Machine-learning estimates, not calculations

{"compound": "Rh(001)/Ni2B(112) stack", "method": "surrogate r2SCAN+rVV10", "remark": "this method has passed no lab check, and failed one on pairs that react", "interfacial work of separation [J m⁻²]": 4.62}
{"compound": "I4/mmm Y2BiO2(001) on P21/c Co2Al9(001)", "method": "surrogate r2SCAN+rVV10", "interfacial work of separation [J m⁻²]": 2.27}
{"compound": "film of cubic Al(111) on monoclinic TiS3(001)", "method": "surrogate r2SCAN+rVV10", "remark": "this method failed a lab check: work of separation", "interfacial work of separation [J m⁻²]": 0.82}
{"compound": "film of cubic ScPd3(111) on cubic LiH(100)", "method": "surrogate r2SCAN+rVV10", "remark": "this method failed a lab check: work of separation", "interfacial work of separation [J m⁻²]": 1.18}
{"compound": "film of tetragonal V3B2(201) on cubic K2Te(110)", "method": "surrogate r2SCAN+rVV10", "remark": "this method failed a lab check: work of separation", "interfacial work of separation [J m⁻²]": 0.95}
{"compound": "film of hexagonal Ru7B3(0001) on trigonal AgScSe2(10-10)", "method": "surrogate r2SCAN+rVV10", "remark": "this method failed a lab check: work of separation", "interfacial work of separation [J m⁻²]": 2.53}
{"compound": "film of cubic MnS(100) on tetragonal Zr3GeO8(001)", "method": "surrogate r2SCAN+rVV10", "interfacial work of separation [J m⁻²]": 1.35}
{"compound": "Fm-3m VN(100) on C2/m TiO(201)", "method": "surrogate r2SCAN+rVV10", "interfacial work of separation [J m⁻²]": 2.62}
{"compound": "Fm-3m VH2(111) on P63/mmc Os(0001)", "method": "surrogate r2SCAN+rVV10", "interfacial work of separation [J m⁻²]": 4.15}
{"compound": "film of hexagonal Sr(10-11) on tetragonal LaCuOSe(100)", "method": "surrogate r2SCAN+rVV10", "remark": "this method failed a lab check: work of separation", "interfacial work of separation [J m⁻²]": 1.12}
{"compound": "P6/mmm ZrB2(10-11) on Pmmn TaNi3(001)", "method": "surrogate r2SCAN+rVV10", "interfacial work of separation [J m⁻²]": 4.1}
{"compound": "Pb(001)/corundum-type Al2O3(01−12) stack", "method": "surrogate r2SCAN+rVV10", "remark": "this method failed a lab check: a work of adhesion's change between two substrates", "interfacial work of separation [J m⁻²]": 0.45}
{"compound": "F-43m ScPtSb(110) on Cmce Ba5Sb4(201)", "method": "surrogate r2SCAN+rVV10", "interfacial work of separation [J m⁻²]": 1.43}
{"compound": "film of cubic TiRe(111) on rhombohedral CdCl2(0001)", "method": "surrogate r2SCAN+rVV10", "remark": "this method failed a lab check: work of separation", "interfacial work of separation [J m⁻²]": 0.57}
{"compound": "film of monoclinic CuAl(11-2) on rhombohedral Ca2AsI(10-14)", "method": "surrogate r2SCAN+rVV10", "remark": "this method failed a lab check: work of separation", "interfacial work of separation [J m⁻²]": 0.99}
{"compound": "film of trigonal IrGe4(10-11) on cubic Mo(100)", "method": "surrogate r2SCAN+rVV10", "interfacial work of separation [J m⁻²]": 4.04}
{"compound": "film of tetragonal SnO2(100) on TiO2(100) [P4_2/mnm]", "method": "surrogate r2SCAN+rVV10", "interfacial work of separation [J m⁻²]": 0.62}
{"compound": "film of cubic Nb(111) on cubic HfMo2(111)", "method": "surrogate r2SCAN+rVV10", "interfacial work of separation [J m⁻²]": 5.19}
{"compound": "film of hexagonal CuS(0001) on orthorhombic SrIn2O4(100)", "method": "surrogate r2SCAN+rVV10", "remark": "this method failed a lab check: work of separation", "interfacial work of separation [J m⁻²]": 1.18}
{"compound": "Al3Sc(111)/Mo5Si3(101) stack", "method": "surrogate r2SCAN+rVV10", "remark": "this method has passed no lab check, and failed one on pairs that react", "interfacial work of separation [J m⁻²]": 3.36}
{"compound": "film of orthorhombic MoGe2(100) on tetragonal Zr2Si(101)", "method": "surrogate r2SCAN+rVV10", "interfacial work of separation [J m⁻²]": 3.59}
{"compound": "film of tetragonal BaAu2O4(110) on monoclinic HgCdO2(11-1)", "method": "surrogate r2SCAN+rVV10", "interfacial work of separation [J m⁻²]": 0.76}
{"compound": "film of cubic V3Sb(110) on orthorhombic BaPbO3(100)", "method": "surrogate r2SCAN+rVV10", "remark": "this method failed a lab check: work of separation", "interfacial work of separation [J m⁻²]": 5.28}
{"compound": "film of cubic AuZn(110) on tetragonal KAgO(101)", "method": "surrogate r2SCAN+rVV10", "remark": "this method failed a lab check: work of separation", "interfacial work of separation [J m⁻²]": 0.91}
{"compound": "film of tetragonal MgGeP2(100) on trigonal CaI2(0001)", "method": "surrogate r2SCAN+rVV10", "interfacial work of separation [J m⁻²]": 0.16}
{"compound": "film of cubic Co2MnGa(110) on tetragonal Sr2TiO4(001)", "method": "surrogate r2SCAN+rVV10", "remark": "this method failed a lab check: work of separation", "interfacial work of separation [J m⁻²]": 1.26}
{"compound": "film of cubic SiGe(110) on trigonal La2O2Se(01-11)", "method": "surrogate r2SCAN+rVV10", "interfacial work of separation [J m⁻²]": 1.09}
{"compound": "film of tetragonal YSi2(001) on cubic CdF2(110)", "method": "surrogate r2SCAN+rVV10", "remark": "this method failed a lab check: work of separation", "interfacial work of separation [J m⁻²]": 0.99}
{"compound": "Cr(110)/OsO2(101) stack", "method": "surrogate r2SCAN+rVV10", "remark": "this method has passed no lab check, and failed one on pairs that react", "interfacial work of separation [J m⁻²]": 4.66}
{"compound": "CuAu(101) on Pd2Si(0001) (Fe2P structure)", "method": "surrogate r2SCAN+rVV10", "remark": "this method has passed no lab check, and failed one on pairs that react", "interfacial work of separation [J m⁻²]": 2.58}
{"compound": "Al(001)/baddeleyite-type HfO2(111) stack", "method": "surrogate r2SCAN+rVV10", "remark": "this method failed a lab check: a work of adhesion's change between two substrates", "interfacial work of separation [J m⁻²]": 1}
{"compound": "film of hexagonal SrAg5(0001) on hexagonal AlTi4N3(0001)", "method": "surrogate r2SCAN+rVV10", "interfacial work of separation [J m⁻²]": 3.07}